Note: every value here is a machine-learned estimate of the named method's result; none was calculated or measured. Some random noise has been added.

Within surrogate DFT (r2SCAN), the segregation energy for the Sr/Si(100) heterointerface hosting the S-on-Si substitution (remark: an idealized interface) comes to -2.76 eV.
The surrogate hybrid DFT (HSE06) data give the binding energy (neutral defects, energy released on pairing) for a defect pair of S on a lattice site and interstitial Zn (S_{Ge}–Znᵢ) in diamond-cubic germanium (No. 227) as about 2.4 eV.
Surrogate hybrid DFT (HSE06) binding energy (positive if they attract) (between neutral defects) for the Zr interstitial complexed with the Na interstitial (Zr_i–Na_i) in Si: 1.4 eV.
The short answer is that the surrogate DFT (r2SCAN) segregation energy (dopant energy at the best interface site minus that inside the semiconductor) for the Ti_i defect at the SiGe(100) face beneath a layer of Al₀.₉Mg₀.₁O₁.₄₅ (remark: an idealized interface; a learned potential made the glass) is -1.9 eV.
Property: complex binding energy for neutral defects (> 0 is attractive); system: interstitial Li next to interstitial Ru in diamond cubic Si (Fd-3m); surrogate hybrid DFT (HSE06) value: about 1.2 eV.
The surrogate r2SCAN+rVV10 work of adhesion (energy per area to part the interface into relaxed surfaces, leaving the impurity where the energy is lower) for a film of Ru(0001) on LiF(001) with 1.2e15 atoms/cm² of Cl at the interface (remark: this method failed a lab check: a work of adhesion's change between two substrates) is 0.4 J/m2.
According to surrogate DFT (r2SCAN), the interface segregation energy for a single Mo interstitial at the interface that Si(111) forms with Fe₃Si (D03) (remark: an idealized interface) equals about -2.5 eV.
The binding energy of the complex for neutral pair from neutral constituents (> 0 is attractive) for Cl on Si's site next to Sn on Si's site in diamond cubic Si (Fd-3m), according to surrogate hybrid DFT (HSE06), is 0.6 eV.
What does surrogate hybrid DFT (HSE06) give for the interstitial detachment energy (cost of moving the added interstitial far from the cluster, all species neutral) of a single Hf interstitial added to the vacancy-dopant cluster Si3V in germanium? 3.4 eV.
In this work, the segregation energy (energy change on moving the dopant from inside the semiconductor to its most stable interface site) for the Mo interstitial at the interface that Si(100) forms with NiGe (remark: an idealized interface) at the surrogate DFT (r2SCAN) level is about -1.60 eV.
Surrogate hybrid DFT (HSE06) predicts the binding energy Eb (neutral defects, positive means attraction) for the complex formed by interstitial Pd and interstitial Ag in tetragonal germanium dioxide to be 1.3 eV.
If surrogate hybrid DFT (HSE06) is used for interstitial Cr next to interstitial Pt in theta-Al2O3 (C2/m), the resulting binding energy (positive if they attract) (between neutral defects) is 2.2 eV.
